Surrogate-model predictions

At the ML-r2SCAN+rVV10 level, trigonal NiTe2(0001) grown on kagome CoSn(0001) shows a work of separation of 1.75 J/m². At the ML-r2SCAN+rVV10 level, P6/mmm MgB2(0001) on Pm-3m SrHg(110) shows a work of separation of 2.56 J/m². At the ML-r2SCAN+rVV10 level, Pm-3m NbRh3(100) on Cmcm ScSi(001) shows a work of separation of 4.36 J/m². According to ML-r2SCAN+rVV10, tetragonal MnAl(001) grown on tetragonal Nb21S8(110) has a work of separation of 3.69 J/m².